These calculated values have been blurred a little, so none is exact.

The approximate r2SCAN result for the energy relative to the main interface site (in place of In, in the first atomic layer of InP) of Be substituting for Al or In at the In0.5Al0.5As/InP(001) interface (1.43 × 10¹⁴ atoms per square centimeter) is 0.0 eV.
At the approximate HSE06 level, the segregation energy (from the interior of Ge) for a substitutional Mg impurity (Ge or Si site) at the Ge-on-Si(111) interface (1.95 × 10¹⁴ atoms per square centimeter) is 0.05 eV.
The table lists the approximate r2SCAN upper bound on the migration barrier (in all three dimensions) for vacancy-assisted diffusion of substitutional tungsten on titanium sites in rutile titanium(IV) oxide (charge state -2) as about 3.52 eV.
In the case of vacancy-assisted diffusion of substitutional manganese on iridium sites in fcc iridium, the activation energy of diffusion from approximate r2SCAN is 4.14 eV.
The segregation energy per defect obtained with approximate r2SCAN (VASP, grain ang: 14, mesh ang: 42, relaxed ang: 9) for the P-doped Co Σ11(113) grain boundary (substitution at the loose site) is about 0.10 eV.
For the complex formed by aluminum incorporated on the indium sublattice and magnesium incorporated on the indium sublattice in bixbyite indium sesquioxide (No. 206) (remark: the host may rearrange around Al_In–Mg_In(+2); the host may rearrange around Mg_In(+1)), approximate HSE06 gives the binding energy (positive if they attract) (Fermi level at the host's own trapped hole's level) as about 0.02 eV.
Within the approximate r2SCAN+rVV10 with HSE06 band edges approximation, the electron barrier from the lower sheet into the upper for GeS on MoS2 takes the value about 1.15 eV.
The entry for Sn_Si at the a-Ti0.50Si0.50/Si contact (plane 4, site 8, 4 Si neighbours, wide sample 9) records the approximate r2SCAN (VASP, relaxed) segregation energy from the bulk as about -0.13 eV.
With approximate r2SCAN, the segregation energy (from the interior of Si0.5Ge0.5) for the lithium interstitial defect at the interface formed by Si0.5Ge0.5 on the (110) face of silicon (1.19 × 10¹⁴ atoms per square centimeter) (remark: the alloy is an ordered stand-in) is 0.06 eV.
For the segregation energy (from the interior of In0.5Al0.5As) for P incorporated on the As sublattice at the In0.5Al0.5As-on-In0.5Ga0.5As(001) interface (1.44 × 10¹⁴ atoms per square centimeter), the approximate r2SCAN value is about -0.12 eV.
If approximate HSE06+SOC is used for the interface of Al0.625Ga0.375As0.125Sb0.875 with InAs, (001) orientation, at the in-plane lattice constant of InAs, the resulting electron barrier from the first layer into the second is -1.3 eV.
For the top of the highest hop in which the guest moves of vacancy-assisted diffusion of substitutional copper on magnesium sites in rock-salt magnesium monoxide (charge state -2, unpaired electrons: 1) (remark: The lowest form has the vacancy as far from the guest as the definition allows, so they may repel, and be kept together only by the definition), approximate r2SCAN yields 1.50 eV.
Next is the B dopant occupying Si site 3 in plane 1 of an amorphous Ti0.50Si0.50 contact to Si (4 Ti and 2 Si nearest neighbors, sample 7), where approximate HSE06 (VASP, unrelaxed, k points: 2) puts the segregation energy from the bulk at about -0.66 eV.
